Zn4As2Se (Cmcm), Li-on-Zn substitution by ML-r2SCAN+rVV10 with HSE06 band edges (remark: further charges may be stable) => (0/-) level relative to the valence band maximum 0.01 eV
Zr2N2Se (P63/mmc), Al-on-Zr substitution by ML-HSE06 (remark: further charges may be stable) => (0/-) level relative to the valence band maximum 0.01 eV
ordered Cd0.75Zn0.25Te (P-43m), Li-on-Cd substitution by ML-HSE06 (remark: further charges may be stable) => (0/-) level relative to the valence band maximum 0.06 eV
ordered MgTe0.5Se0.5 (Cm), Mn-on-Mg substitution by ML-HSE06 (remark: further charges may be stable) => (0/-) level relative to the valence band maximum 2.89 eV
SnZnP2 (I-42d), native Sn interstitial by ML-r2SCAN with HSE06 band edges (remark: further charges may be stable) => (0/-) level relative to the valence band maximum 1.51 eV
chalcopyrite SnZnSb2, Li-on-Zn substitution by ML-r2SCAN+rVV10 with HSE06 band edges (remark: further charges may be stable) => (0/-) level relative to the valence band maximum 0.02 eV
Ba3B2N4 (Pnnm), Be-on-B substitution by ML-HSE06 (remark: further charges may be stable) => (0/-) level relative to the valence band maximum 0.73 eV
C5H8Cu2N4 (Pna21), Cu vacancy by ML-DD-RSH-CAM (remark: further charges may be stable) => (0/-) level relative to the valence band maximum 2.16 eV
BaBe2As2 (I4/mmm), Te on As's site by ML-r2SCAN with HSE06 band edges (remark: further charges may be stable) => (0/-) level relative to the valence band maximum 1.31 eV
TaYO4 (C2/c), Mo-on-Ta substitution by ML-r2SCAN with HSE06 band edges (remark: further charges may be stable) => (0/-) level relative to the valence band maximum 4.17 eV
TiBa2Si2O8 (P4bm), K-on-Ba substitution by ML-HSE06 (remark: further charges may be stable) => (0/-) level relative to the valence band maximum 0.77 eV
LaOBr (P4/nmm), S-on-Br substitution by ML-r2SCAN with HSE06 band edges (remark: further charges may be stable) => (0/-) level relative to the valence band maximum 1.78 eV
ordered Ga0.5Al0.5F3 (R-3), Ti-on-Ga substitution by ML-r2SCAN with HSE06 band edges (remark: further charges may be stable) => (0/-) level relative to the valence band maximum 8.32 eV
Ba3Ge4Te (Pnma), K-on-Ba substitution by ML-DD-RSH-CAM (remark: further charges may be stable) => (0/-) level relative to the valence band maximum 0.05 eV
HgO (P41), Li-on-Hg substitution by ML-HSE06 (remark: further charges may be stable) => (0/-) level relative to the valence band maximum 0.55 eV
ordered Hf0.75Zr0.25O2 (P1), W-on-Hf substitution by ML-r2SCAN with HSE06 band edges (remark: further charges may be stable) => (0/-) level relative to the valence band maximum 4.50 eV
Li3Ge2GaSe6 (C2), Li vacancy by ML-DD-RSH-CAM (remark: further charges may be stable) => (0/-) level relative to the valence band maximum 0.51 eV
P2O5 (P212121), Se on P's site by ML-DD-RSH-CAM (remark: further charges may be stable) => (0/-) level relative to the valence band maximum 5.97 eV
CuAg2AsS4 (I-4), Ag vacancy defect by ML-HSE06 (remark: further charges may be stable) => (0/-) level relative to the valence band maximum 0.05 eV
Be3MgC2 (P63mc), Ir-on-Mg substitution by ML-r2SCAN with HSE06 band edges (remark: further charges may be stable) => (0/-) level relative to the valence band maximum 1.01 eV
YOF (P21/c), S on O's site by ML-r2SCAN with HSE06 band edges (remark: further charges may be stable) => (0/-) level relative to the valence band maximum 5.89 eV
RuSe2 (Pa-3), F on Se's site by ML-HSE06 (remark: further charges may be stable) => (0/-) level relative to the valence band maximum 1.14 eV
half-Heusler RhZrSb, N-on-Sb substitution by ML-r2SCAN with HSE06 band edges (remark: further charges may be stable) => (0/-) level relative to the valence band maximum 0.59 eV
MgGa2SiAs4 (I-42m), As vacancy by ML-r2SCAN with HSE06 band edges (remark: further charges may be stable) => (0/-) level relative to the valence band maximum 0.95 eV
LaBi2O4Br (P21/c), F on O's site by ML-r2SCAN with HSE06 band edges (remark: further charges may be stable) => (0/-) level relative to the valence band maximum 3.04 eV
CaGaO4B (Ccc2), Be-on-B substitution by ML-r2SCAN with HSE06 band edges (remark: further charges may be stable) => (0/-) level relative to the valence band maximum 1.85 eV
NaSiAsTe (Pca21), N-on-Te substitution by ML-DD-RSH-CAM (remark: further charges may be stable) => (0/-) level relative to the valence band maximum 0.39 eV
V4ScY3Ba2O18 (R-3), O vacancy defect by ML-r2SCAN with HSE06 band edges (remark: further charges may be stable) => (0/-) level relative to the valence band maximum 4.65 eV
BeHg3S4 (P42/mcm), Li-on-Hg substitution by ML-HSE06 (remark: further charges may be stable) => (0/-) level relative to the valence band maximum 0.06 eV
Al2Ca3As4 (C2/c), Si-on-Al substitution by ML-r2SCAN with HSE06 band edges (remark: further charges may be stable) => (0/-) level relative to the valence band maximum 1.40 eV
GaMg2SbN4 (Pmn21), Li-on-Mg substitution by ML-DD-RSH-CAM (remark: further charges may be stable) => (0/-) level relative to the valence band maximum 1.40 eV
MgAg2SiSe4 (I-4), Ag vacancy defect by ML-DD-RSH-CAM (remark: further charges may be stable) => (0/-) level relative to the valence band maximum 0.20 eV